These calculated values have been blurred a little, so none is exact

Compound & Symmetry & System & Theory & Remark & Result \\
\hline
zinc-blende GaP & - & silicon replacing a gallium atom next to tellurium substituting for phosphorus & approximate HSE06 & - & transition level below conduction band (+2/0) 1.23 eV \\
polar orthorhombic HfO2 & - & Sr occupying one Hf site paired with the Ta_Hf substitutional defect at nearest-neighbour distance & approximate HSE06 & the host may rearrange around Sr_Hf–Ta_Hf(+2); the host may rearrange around Sr_Hf–Ta_Hf(+1) & charge transition level (+2/+1) below the conduction band minimum 5.87 eV \\
diamond & - & B_C-Si_C pair & approximate HSE06 & - & energy released by the reaction B_C(-1) + Si_C(0) + h⁺ → B_C–Si_C(0) 0.15 eV \\
wurtzite GaN & P63mc & complex of C on the Ga site and Ca replacing a Ga atom & approximate HSE06 & - & energy released by the reaction C_Ga(+1) + Ca_Ga(-1) → C_Ga–Ca_Ga(0) 1.43 eV \\
CuAu-I ordered InGaAs2 & P-4m2 & S on As's site next to Zn on Ga's site, an ordered alloy & approximate HSE06 & - & binding energy (positive if they attract) (between neutral defects) 1.53 eV \\
fluorite CaF2 & - & interstitial F next to interstitial H & approximate HSE06 & - & binding energy (positive if they attract) (F_i(0) + H_i(+1) → F_i–H_i(+1)) 0.36 eV \\
rutile TiO2 & - & first-neighbour pair formed by F occupying one O site and Al at a site normally held by Ti & approximate HSE06 & sensitive to the host's soft mode & binding energy (positive if they attract) (Al_Ti(-1) + F_O(0) → Al_Ti–F_O(-1)) -0.09 eV \\
rock-salt MgO & - & first-neighbour pair formed by one Sc atom in place of a host Mg atom and Li occupying one Mg site & approximate HSE06 & - & neutral binding energy 6.13 eV \\
4H-SiC & - & Mg_Si-P_C complex & approximate HSE06 & - & defect-pair binding energy for Mg_Si(-2) + P_C(+1) → Mg_Si–P_C(-1) 1.31 eV \\
rutile GeO2 & P42/mnm & O vacancy & approximate HSE06 & - & E(+2/0) − E_VBM 2.24 eV \\
HfZrO4 & Pc & La on Zr's site next to Sr on Hf's site, an ordered alloy & approximate HSE06 & - & binding energy of the -1 complex 0.66 eV \\
wurtzite AlN & - & Ge_Al-S_N pair & approximate HSE06 & - & binding energy of the -2 complex 1.39 eV \\
α-Al2O3 & - & F_O-La_Al pair & approximate HSE06 & - & binding energy associated with F_O(-1) + La_Al(0) → F_O–La_Al(-1) 2.02 eV \\
diamond cubic Si & - & nearest-neighbor pair of tin in place of one silicon atom and nitrogen on the silicon site & approximate HSE06 & - & E_B (neutral) 0.88 eV \\
zinc-blende AlAs & - & Sn atom at an interstitial site with charge +2 & approximate r2SCAN & - & diffusion barrier (in all three dimensions) 1.08 eV \\
monoclinic ZrO2 & P21/c & Sr on Zr's site next to Y on Zr's site & approximate HSE06 & the host may rearrange around Sr_Zr–Y_Zr(-1) & -1/-3 level, VBM-referenced 1.66 eV \\
hafnon, HfSiO4 & - & nearest-neighbour configuration of a vacancy on the O sublattice and the N-on-O substitution & approximate HSE06 & the host may rearrange around N_O–v_O(+7); N_O–v_O(+7) may not be converged; N_O(+5) may not be converged; the host may rearrange around N_O(+5) & binding energy for E_F pinned at the valence band's top -2.14 eV \\
α-quartz SiO2 & - & Na interstitial directly beside a single C atom replacing O & approximate HSE06 & C_O–Na_i(+1) is lower with its parts further apart & binding energy of the complex formed via C_O(0) + Na_i(+1) → C_O–Na_i(+1) -0.22 eV \\
bixbyite In2O3 & - & C on O's site & approximate HSE06 & C_O(+6) may not be converged; the host may rearrange around C_O(+4) & distance of the +6/+4 level below the conduction band 0.74 eV \\
GaAs & F-43m & Te substituting As and migrating via a As vacancy in charge state +2, zinc-blende & approximate r2SCAN & The guest and the vacancy have formal charges of one sign, so they may repel, and be kept together only by the definition; The lowest form's or the saddle's largest moves, in the smaller cell and then in HSE06, add up to over 0.8 Å, so HSE06's value is less sure & diffusion barrier (in all three dimensions) 2.66 eV \\
orthorhombic Si2N2O & - & N occupying one O site and a single Al atom replacing Si side by side & approximate HSE06 & - & binding energy (positive if they attract) (Al_Si(-1) + N_O(-1) → Al_Si–N_O(-2)) -1.55 eV \\
zircon-type ZrSiO4 & - & vacancy of O next to interstitial H & approximate HSE06 & - & binding energy (positive if they attract) (v_O(-1) + H_i(-1) → v_O–H_i(-2)) 1.29 eV \\
CoSi2 & - & Ti_Co with a neighbouring V_Co, fluorite-type & approximate r2SCAN & - & kinetic barrier to long-range diffusion (in all three dimensions) 2.72 eV \\
zinc-blende CdTe & - & In substituting for Cd adjacent to In substituting for Cd & approximate HSE06 & - & neutral-state association energy -0.04 eV \\
wurtzite ZnO & - & interstitial S atom with charge +2 & approximate HSE06 & - & kinetic barrier to long-range diffusion (within the (0 0 1) plane) 1.4 eV \\
zinc-blende GaSb & - & Li in interstitial configuration carrying total charge +1 & approximate r2SCAN & - & migration enthalpy (in all three dimensions) 0.5 eV \\
β-Ga2O3 & - & Sn on the Ga site beside a Fe_Ga substitution & approximate HSE06 & - & binding energy for E_F pinned at the host's own trapped hole's level -0.19 eV \\
cubic Y2O3 & Ia-3 & V_Y-H_i complex & approximate HSE06 & - & binding energy (positive if they attract) (Fermi level at mid-gap) 2.2 eV \\
molybdenite (MoS2) & P63/mmc & first-neighbour pair formed by a single O atom replacing S and the H_i defect & approximate HSE06 & - & binding energy (positive if they attract) (O_S(0) + H_i(+1) → O_S–H_i(+1)) 0.8 eV \\
A-type La2O3 & - & N on O's site next to a vacancy of O & approximate HSE06 & the host may rearrange around N_O(+2); a level of N_O–v_O may be missing & reaction energy gain for N_O(+2) + v_O(+2) → N_O–v_O(+4) 0.09 eV \\
YF3 & Pnma & Cu migration by the interstitial mechanism, orthorhombic, charge +1 & approximate r2SCAN & - & long-range migration barrier (along [0 1 0]) 0.99 eV \\
ZnSe & F-43m & migration of interstitial Al, zinc-blende, charge +3 & approximate r2SCAN & In r2SCAN a form with the displaced host atom further from the guest, or the host further rearranged, lies up to 0.2 eV below the lowest compact form & kinetic barrier to long-range diffusion (in all three dimensions) 1.42 eV \\